ML estimates for known or invented materials (not simulated directly).

Within ML-r2SCAN, RbGaO2 (space group R-3m) (at 300 K) is found to have a median lifetime (heat carriers) of 4.03 ps.
monoclinic NiGe3F4 (space group C2) (at a temperature of 300 K) was studied in ML-r2SCAN, where its median lifetime (heat carriers) equals 6.7 ps.
triclinic LiCuMn2O4 (space group P-1) (at a temperature of 300 K) was studied in ML-r²SCAN+U, where its median lifetime (heat carriers) equals 9.3 ps.
tetragonal Ca2SrN2 (space group I4/mmm) (at a temperature of 300 K) was studied in ML-r2SCAN, where its median lifetime (heat carriers) equals 3.58 ps.